Surrogate-model predictions

Task: estimate the surrogate r²SCAN+rVV10 result for I-42d SiO2(110) on Fdd2 Ag2O3(010).
Answer: work of interfacial separation 2.04 J m⁻²

Q: What does surrogate r²SCAN+rVV10 give for ZnSe2(110) deposited on Sr2NI(10-14)?
A: The work of interfacial separation is 0.82 J m⁻².

Task: estimate the surrogate r²SCAN+rVV10 result for Fm-3m BaTe(100) on P42/mnm Bi2MgO6(100).
Answer: work of interfacial separation 1.6 J m⁻²

Task: estimate the surrogate r²SCAN+rVV10 result for Ca(111) on Ti-ended TiB2(0001) (aluminium diboride structure) (remark: this method has passed no lab check, and failed one on pairs that react).
Answer: work of separation (WoS) 2.21 J m⁻²

Q: What does surrogate r²SCAN+rVV10 give for Fm-3m Al(111) on P63/mmc NiAs(10-10)?
A: The work of interfacial separation is 1.64 J m⁻².

Q: What does surrogate r²SCAN+rVV10 give for K2S(110) deposited on Ho2O2Se(01-11)?
A: The work of interfacial separation is 0.43 J m⁻².

Q: What does surrogate r²SCAN+rVV10 give for P4/mmm CuAu(110) on I4/mmm SnF4(001) (remark: this method failed a lab check: work of separation)?
A: The work of interfacial separation is 0.49 J m⁻².

Q: What does surrogate r²SCAN+rVV10 give for Im-3m Ta(110) on Pnma CsPbBr3(010) (remark: this method failed a lab check: work of separation)?
A: The work of interfacial separation is 1.59 J m⁻².

Q: What does surrogate r²SCAN+rVV10 give for Fm-3m Rh(100) on Pm-3m ThRh3(100)?
A: The work of interfacial separation is 4.71 J m⁻².

Task: estimate the surrogate r²SCAN+rVV10 result for P63/mmc Mg(0001) on P4/nmm AcOCl(001) (remark: this method failed a lab check: work of separation).
Answer: work of interfacial separation 0.17 J m⁻²

Q: What does surrogate r²SCAN+rVV10 give for TiSi2(010) (Fddd) deposited on VB2(10-11)?
A: The work of interfacial separation is 2.79 J m⁻².

Task: estimate the surrogate r²SCAN+rVV10 result for ZrRh3(100) deposited on CuAlS2(110) (remark: this method failed a lab check: work of separation).
Answer: work of interfacial separation 2.13 J m⁻²